Surrogate-model predictions

Compound  Theory  Remark  Work of separation [J/m²]
C2/m NbTe2(20-1) on F-43m InP(110)  ML-estimated r²SCAN+rVV10  this method failed a lab check: work of separation  0.33
monoclinic Sc2Si2O7(110) grown on B1 KF(100)  ML-estimated r²SCAN+rVV10  -  0.66
P42/mnm MgH2(110) on P3121 BaZnO2(01-12)  ML-estimated r²SCAN+rVV10  -  1.51
hexagonal AlB2(10-12) grown on cubic GaSb(100)  ML-estimated r²SCAN+rVV10  this method failed a lab check: work of separation  1.64
cubic HoTe(100) grown on orthorhombic Sr3P4(010)  ML-estimated r²SCAN+rVV10  this method failed a lab check: work of separation  0.8
Fm-3m Co2MnSi(110) on R-3c NdAlO3(10-14)  ML-estimated r²SCAN+rVV10  this method failed a lab check: work of separation  1.37
P63/mmc NiAs(10-11) on Aem2 Ta3S2(010)  ML-estimated r²SCAN+rVV10  -  0.93
cubic TaC(100) grown on cubic LuMg(110)  ML-estimated r²SCAN+rVV10  -  2.72
tetragonal Sn(100) grown on rhombohedral MoS2(0001)  ML-estimated r²SCAN+rVV10  this method failed a lab check: work of separation  0.42
cubic HfW2(100) grown on face-centered cubic Rh(100)  ML-estimated r²SCAN+rVV10  -  6.12
cubic ZrRu(110) grown on orthorhombic Pd3S(001)  ML-estimated r²SCAN+rVV10  -  3.3
orthorhombic TiGe2(010) grown on rhombohedral Bi2Te2S(0001)  ML-estimated r²SCAN+rVV10  this method failed a lab check: work of separation  0.45